Pt3Sn(111)/Ti-terminated CaTiO3(010) interface; ML-r2SCAN+rVV10 with HSE06 band edges; electron barrier: 0.89 eV
Fe3Zn2 [P4132]; ML-r2SCAN meta-GGA; plasma frequency: 3.80 eV
Cu4InGe(100) surface [F-43m]; ML-r2SCAN meta-GGA; work function: 4.34 eV
NiWO3F2 [P2_1/m], neutral W monovacancy, W-rich; ML-r2SCAN meta-GGA; defect formation energy: 14.32 eV
Sr2Cu3O5 [Cmmm], Sr migration by the vacancy mechanism, charge: 2, path: the easiest; ML-r2SCAN on a learned potential's paths; migration barrier: 2.70 eV
In0.9375Al0.0625Sb/AlAs0.25Sb0.75 interface, strained to In0.25Al0.75Sb (001); ML-HSE06 + SOC (remark: this method failed a lab check); electron barrier from the first layer into the second: 0.35 eV
Sb(0001)/ML GeS contact; ML-r2SCAN+rVV10 with HSE06 band edges (remark: this method failed a lab check); electron barrier: 1.16 eV
non-crystalline phosphorus zinc oxide (Zn/(P+Zn) = 0.2); ML-r2SCAN+rVV10 (remark: a learned potential made the glass); formation energy: -2.25 eV/atom